Output of a DFT surrogate for known or invented materials (not simulated directly)

[ML-r2SCAN] Ta2Zn2Cr5B3 (R3, rhombohedral): V/N = 11.7 Å³ per atom
[ML-r2SCAN] Nd2CuRuO6 (P2_1/c, monoclinic) (remark: 4f moments left out): magnetization M = 0.071 Bohr magnetons per atom
[ML-r²SCAN shifted to the HSE06 gap] SrLa2HfO6 (R3): V_d = 39.8
[ML-HSE06] Al3GaTe3P2 (P3m1, trigonal): estimated smallest direct gap = 1.49 eV
[ML-r2SCAN] ordered Ba0.25Sr0.375Ca0.375 (Pmmm, orthorhombic): absorptive part of the interband relative permittivity at 0.75 eV = 34.5
[ML-r2SCAN] Ni4ZnGa3 (P4/mmm, tetragonal): stiffness matrix element C11 = 223 GPa
[ML-HSE06] Fr2CeBr6 (P-3m1, trigonal), (0001) surface, from the bulk band edges: CBM depth below vacuum = 4.97 eV
[ML-r2SCAN] Y2Ir3RhGa4 (P-4m2, tetragonal): root-mean-square Fermi velocity = 5.28 ×10⁵ m/s